Machine-learning estimates, not calculations

- Pd2Ge(10-10)/Bi(01-12): ML-r2SCAN+rVV10 work of separation (WoS) 1.69 J/m^2
- NiSi(111)/cubic C(100): ML-r2SCAN+rVV10 (remark: this method failed a lab check: work of separation) work of separation (WoS) 6.09 J/m^2
- Pnnm CuSe2(101) on Imm2 Cu2GeTe3(010): ML-r2SCAN+rVV10 work of separation (WoS) 0.46 J/m^2
- Pt2Si(101)/Ba2ZrO4(001): ML-r2SCAN+rVV10 (remark: this method failed a lab check: work of separation) work of separation (WoS) 0.94 J/m^2
- Pm-3m Sc3InN(100) on P42/mnm TiO2(100): ML-r2SCAN+rVV10 (remark: this method failed a lab check: work of separation) work of separation (WoS) 2.26 J/m^2
- ZrGe(001)/Sr2PdO3(001): ML-r2SCAN+rVV10 (remark: this method failed a lab check: work of separation) work of separation (WoS) 1.73 J/m^2
- TbHg(100)/cubic ZnS(100): ML-r2SCAN+rVV10 (remark: this method failed a lab check: work of separation) work of separation (WoS) 2.8 J/m^2
- TaRu(110)/MgB2(0001): ML-r2SCAN+rVV10 work of separation (WoS) 6.12 J/m^2